| Crystal | Symmetry | Functional | Remark | Result |
|---|---|---|---|---|
| I4/mcm W2B(001) on C2/c BiVO4(010) | - | ML-r2SCAN+rVV10 | this method failed a lab check | work of separation 2.93 J/m² |
| H8Sc3Ta | I4/mmm | ML-HSE06 | - | predicted band-gap energy 0.00 eV |
| C54-type TiSi2(001) covered by Hf(0001) | - | ML-r2SCAN+rVV10 | this method failed a lab check | work of separation 4.08 J/m² |
| NbW on amorphous HfSiO4 | - | ML-r2SCAN | a learned potential made the glass | unrelaxed work of separation 2.02 J/m² |